Surrogate-model predictions

Mo on interstitial sites in charge state +2 in fluorite CaF2 was studied in ML-estimated r2SCAN, where its migration barrier equals 2.01 eV.
Mobile interstitial Mo carrying total charge +4 in 3C-SiC was studied in ML-r2SCAN, where its migration energy equals 3.08 eV.
As on O moving with a neighbouring V_O [-1] in Al2O3 (C2/m) (θ-phase) was studied in ML-HSE06, where its long-range migration barrier equals 4.24 eV.
Within surrogate r2SCAN, the Ni interstitial [+1] in monoclinic HfO2 is found to have a rate-limiting migration barrier of 2.65 eV.
Cr_i, q = 0 in monoclinic ZrO2 was studied in ML-HSE06, where its migration barrier equals 2.42 eV.